Learned estimates of DFT results for materials that may not exist.

When Hf4PbC3O15 (space group P21/c) is calculated with ML-DFT-HSE06, the high-frequency dielectric constant is 3.65.
We ran ML-DFT-r2SCAN on Na2SnPbI3Br3 (space group R3) and found that its electronic contribution to the dielectric constant from r2SCAN is 4.47.
When Au2Si2O7 (space group P21/c) is calculated with ML-DFT-r2SCAN, the high-frequency dielectric constant is 4.01.
When Sr2NdSbO6 (space group R-3) is calculated with ML-DFT-HSE06, the high-frequency dielectric constant is 3.60.